Output of a DFT surrogate for possibly hypothetical materials (not first-principles results)

| crystal | space group | case | theory | remark | result |
|---|---|---|---|---|---|
| ordered Rb0.5Li0.5NbO2 | P-3m1, #164 | Rb_i, at the chemical potential limit most favorable to the defect | ML-r2SCAN with HSE06 band edges | further charges may be stable | defect formation energy at mid-gap 7.48 eV |
| CaNb2O4 | Pbcm, #57 | N_O, at the chemical potential limit most favorable to the defect | ML-r2SCAN with HSE06 band edges | further charges may be stable | defect formation energy at mid-gap 0.11 eV |
| Cd2ZnTe2Se | Cmc21, #36 | O_Se, at the chemical potential limit most favorable to the defect | ML-r2SCAN+rVV10 with HSE06 band edges | further charges may be stable | defect formation energy at mid-gap 1.07 eV |
| AgScBr4 | Cmmm, #65 | Mg_Sc | an ML model of the study of a defect (r2SCAN, against HSE06's band edges) | further charges may be stable | formation energy of the defect with the Fermi level at mid-gap, under growth conditions that favour it -0.10 eV |
| LuNbO4 | C2/c, #15 | W_Nb, at the chemical potential limit most favorable to the defect | ML-r2SCAN with HSE06 band edges | further charges may be stable | defect formation energy at mid-gap -1.21 eV |
| RhSiS | P21/c, #14 | N_S, at the chemical potential limit most favorable to the defect | ML-r2SCAN with HSE06 band edges | further charges may be stable | defect formation energy at mid-gap 3.55 eV |
| LiBr·2H2O | P21/c, #14 | H_i, at the chemical potential limit most favorable to the defect | ML-r2SCAN+rVV10 with HSE06 band edges | further charges may be stable | defect formation energy at mid-gap 1.71 eV |
| Cu2CdHfS4 | I-4 | F on S's site | an ML model of the study of a defect (r2SCAN, against HSE06's band edges) | further charges may be stable | formation energy of the defect with the Fermi level at mid-gap, under growth conditions that favour it 1.56 eV |